Rough figures, taken from calculations and perturbed at random

| Formula | Symmetry | System | Theory | Result |
|---|---|---|---|---|
| HfO2 | Pca21 | Zr on Hf's site next to a vacancy of O | approximate HSE06 | pair binding energy (Zr_Hf^{0} + V_O^{2-} ⇌ (Zr_Hf-V_O)^{2-}, energy cost of separating the pair) 0.28 eV |
| hexagonal gallium nitride | - | substitutional lithium on the gallium site paired with substitutional manganese on the gallium site (Li_Ga–Mn_Ga) | approximate HSE06 | pair binding energy (Li_Ga^{0} + Mn_Ga^{+} ⇌ (Li_Ga-Mn_Ga)^{+}, energy cost of separating the pair) 1.18 eV |
| diamond cubic silicon | Fd-3m | substitutional gallium atom paired with a substitutional antimony atom (Ga_Si–Sb_Si) | approximate HSE06 | pair binding energy (Ga_Si^{-} + Sb_Si^{+} ⇌ (Ga_Si-Sb_Si)^{0}, energy cost of separating the pair) 0.33 eV |
| 4H-SiC | P63mc | P on Si's site next to S on C's site | approximate HSE06 | pair binding energy (P_Si^{+} + S_C^{+} ⇌ (P_Si-S_C)^{2+}, energy cost of separating the pair) -0.27 eV |